ML-r2SCAN+rVV10 predicts that Rh (111) in contact with N-ended ε-TaN-type TaN (11−21) (remark: this method failed a lab check) has an interfacial work of separation of 3.50 J/m^2.
ML-r2SCAN+rVV10 gives Pt(111) on Zr-ended CaZrO3(010) (orthorhombic perovskite structure) (remark: this method failed a lab check) an interfacial work of separation of 1.55 J/m^2.
ML-r2SCAN+rVV10 gives Tl (0001) in contact with β-gallia-type Al$_2$O$_3$ (100) (remark: this method failed a lab check) an interfacial work of separation of 0.38 J/m^2.
ML-r2SCAN+rVV10 predicts that In (101) in contact with NaCl (001) (remark: this method failed a lab check) has an interfacial work of separation of 0.26 J/m^2.
ML-r2SCAN+rVV10 gives Ca (111) in contact with CdF$_2$ (111) (remark: this method failed a lab check) an interfacial work of separation of 2.49 J/m^2.
ML-r2SCAN+rVV10 gives Al$_3$Sc (111) in contact with W$_2$C (111) (remark: this method failed a lab check) an interfacial work of separation of 3.12 J/m^2.
ML-r2SCAN+rVV10 gives Rh (111) in contact with MoB (110) (remark: this method failed a lab check) an interfacial work of separation of 4.61 J/m^2.
ML-r2SCAN+rVV10 gives Ir (111) in contact with Sr-ended SrHfO$_3$ (101) (remark: this method failed a lab check) an interfacial work of separation of 1.03 J/m^2.
ML-r2SCAN+rVV10 gives Ag (001) in contact with Pt$_2$Si (101) (remark: this method failed a lab check) an interfacial work of separation of 2.27 J/m^2.
ML-r2SCAN+rVV10 gives Pt (111) in contact with Ta-ended Ta$_2$AlC (0001) (remark: this method failed a lab check) an interfacial work of separation of 6.17 J/m^2.
ML-r2SCAN+rVV10 predicts that Sn(100) on GeO2(100) (rutile structure) (remark: this method failed a lab check) has an interfacial work of separation of 0.41 J/m^2.
ML-r2SCAN+rVV10 predicts that Cr (110) in contact with Mg-ended KMgF$_3$ (001) (remark: this method failed a lab check) has an interfacial work of separation of 0.59 J/m^2.